{"formula": "aluminum selenide", "sg": "Cc", "case": "point defect Be_{Al}, in the growth that favours it most", "xc": "ML-r2SCAN with HSE06 band edges", "remark": "further charges may be stable", "energy of defect formation with the Fermi level at the gap centre [eV]": -0.08}
{"formula": "CoInY2O6", "sg": "I212121", "xc": "ML-r2SCAN+U", "remark": "without LO-TO splitting", "highest Γ-point phonon frequency [cm-1]": 650}
{"formula": "Cs3Zr2H12Au2Br9", "sg": "C2", "xc": "ML-r2SCAN+rVV10", "valence-band hole effective mass [mₑ]": 3.5}
{"formula": "ordered Cs0.5Rb1.5Si0.5Ge0.5O3", "sg": "Cm", "xc": "ML-HSE06", "estimated E_gap [eV]": 5.06}
{"formula": "U3PbRb4S12", "sg": "Im-3m", "xc": "ML-r2SCAN+rVV10", "me* [mₑ]": 4.7}
{"formula": "La2Si3N6", "sg": "C2/m", "case": "(100) facet", "xc": "ML-r2SCAN+rVV10", "ionization potential (IP) [eV]": 3.86}
{"formula": "GdO2H2Cl", "sg": "P21/m", "case": "at 300 K", "xc": "ML-r2SCAN", "monoisotopic lattice thermal conductivity [W m⁻¹ K⁻¹]": 4.2}
{"formula": "Ge/Hg0.5Zn0.5S0.9375Se0.0625 heterojunction (substrate: Si0.5Ge0.5(110))", "xc": "ML-HSE06 + SOC", "remark": "this method failed a lab check", "CBO (Hg0.5Zn0.5S0.9375Se0.0625 − Ge) [eV]": -0.65}